Properties predicted by machine learning for materials that may not exist.

We ran ML-r²SCAN on Mg6Np6Ta2Cu9O34 [P-1] and found that its m_h is 17 m_0.

When monoclinic lutetium vanadium nickel oxide Lu₃VNiO₈ [Pc] is calculated with ML-r²SCAN+U+rVV10, the mean hole effective mass m_h* is 5 m_0.

When triclinic C₇H₁₁O₁₅S₂Sc₃ [P1̄] is calculated with ML-r²SCAN+rVV10, the m_h is 16 m_0.

When Si3B10C [Cm] is calculated with ML-r²SCAN+rVV10, the m_h is 0.6 m_0.